Formula, Symmetry, Case, Functional, Remark, Result
"interface of In0.5625Al0.1875Ga0.25As0.8125P0.1875 with InP, coherently strained to (001)-oriented Hg0.0625Cd0.9375S", -, -, ML-HSE06 with spin–orbit coupling, this method failed a lab check, electron barrier from the first layer into the second 0.04 eV
Gd2HfO5, #15, "single Gd ↔ Hf site swap, charge: 0", ML-r2SCAN, -, energy to exchange two nearby atoms 1.31 eV